Machine-learning estimates for materials that may not exist (not simulated directly):

crystal, method, remark, ideal work of separation (W_sep) [J/m2]
Pb(111) on Sr-ended SrHfO3(010) (orthorhombic perovskite structure), ML-r2SCAN+rVV10, this method failed a lab check, 0.5
Ir(001)/Zr-terminated ZrB2(0001) stack, ML-r2SCAN+rVV10, this method failed a lab check, 6.4